Predictions of a model fitted to DFT for known or invented materials (not calculations)

formula; functional; remark; work of separation [J/m²]
Fm-3m VN(100) on P-31m Ta2N(10-10); ML-r2SCAN+rVV10; this method failed a lab check; 3.50
film of orthorhombic SrZrO3(010) on monoclinic AlNbO4(110); ML-r2SCAN+rVV10; this method failed a lab check; 1.75
film of hcp Lu(0001) on cubic TaC(100); ML-r2SCAN+rVV10; this method failed a lab check; 3.36
film of bcc Cr(111) on rhombohedral BiI3(01-12); ML-r2SCAN+rVV10; this method failed a lab check; 1.61
film of fcc Pt(100) on cubic Ca(111); ML-r2SCAN+rVV10; this method failed a lab check; 4.05
film of fluorite CaF2(110) on monoclinic Ta2O5(110); ML-r2SCAN+rVV10; this method failed a lab check; 1.27
Fm-3m Pd(111) on Fm-3m CoSi2(110); ML-r2SCAN+rVV10; this method failed a lab check; 4.35
Im-3m W(110) on Pm-3m Ni3Si(111); ML-r2SCAN+rVV10; this method failed a lab check; 5.31
P63/mmc K3Sb(0001) on R-3m KPrS2(10-14); ML-r2SCAN+rVV10; this method failed a lab check; 0.37
film of orthorhombic Cu3Sn(021) on hexagonal NdGa2(0001); ML-r2SCAN+rVV10; this method failed a lab check; 2.50
Cmcm Hf3AlN(001) on Pnma Sb2Se3(100); ML-r2SCAN+rVV10; this method failed a lab check; 2.46
film of hexagonal C(0001) on anti-ThCr2Si2-type Gd2BiO2(103); ML-r2SCAN+rVV10; this method failed a lab check; 0.48
film of cubic LuS(100) on cubic LaSn3(100); ML-r2SCAN+rVV10; this method failed a lab check; 1.41
Fm-3m NbC(100) on P63mc MoN(11-20); ML-r2SCAN+rVV10; this method failed a lab check; 3.32
film of tetragonal Ta5Ge3(110) on tetragonal AlGaAs2(112) [zincblende (110)]; ML-r2SCAN+rVV10; this method failed a lab check; 2.55
film of cementite-type Cr3C(010) on tetragonal TiGa3(001); ML-r2SCAN+rVV10; this method failed a lab check; 4.95
film of cubic Xe(110) on CdSb-type ZnAs(010); ML-r2SCAN+rVV10; this method failed a lab check; 0.16
film of cubic Co2MnSi(111) on trigonal La2O3(0001); ML-r2SCAN+rVV10; this method failed a lab check; 1.92
film of rhombohedral CdCN2(01-12) on rhombohedral CaGa2As2(10-14); ML-r2SCAN+rVV10; this method failed a lab check; 0.76
film of tetragonal CrO2(100) on WC-type ZrTe(10-11); ML-r2SCAN+rVV10; this method failed a lab check; 3.76
film of orthorhombic ZrSi(010) on hexagonal Ba4Ta2O9(0001); ML-r2SCAN+rVV10; this method failed a lab check; 0.33
film of cubic TiRu(100) on rhombohedral CdCN2(01-12); ML-r2SCAN+rVV10; this method failed a lab check; 2.46
P4/mbm YB4(100) on P-3m1 Co2AlSi2(01-11); ML-r2SCAN+rVV10; this method failed a lab check; 2.64
film of perovskite CaSnO3(001) on cubic BaNbO3(111); ML-r2SCAN+rVV10; this method failed a lab check; 3.68
film of body-centered tetragonal In(110) on orthorhombic Sb2S3(100); ML-r2SCAN+rVV10; this method failed a lab check; 0.39
film of tetragonal SnO2(100) on orthorhombic LaYO3(110); ML-r2SCAN+rVV10; this method failed a lab check; 1.95
film of cubic BaZrO3(110) on B2 HoRh(110); ML-r2SCAN+rVV10; this method failed a lab check; 2.17
film of cubic SrTiO3(100) on hcp Os(0001), fit 2; ML-r2SCAN+rVV10; this method failed a lab check; 2.19
film of cubic YZn(110) on trigonal SiO2(10-11), fit 4; ML-r2SCAN+rVV10; this method failed a lab check; 2.85
film of trigonal Sb2Te(0001) on trigonal Mg3Nb6O11(11-20); ML-r2SCAN+rVV10; this method failed a lab check; 1.07
film of fcc Au(100) on trigonal CaZn2P2(0001); ML-r2SCAN+rVV10; this method failed a lab check; 1.45
film of bcc Nb(100) on rock-salt CdO(100); ML-r2SCAN+rVV10; this method failed a lab check; 2.85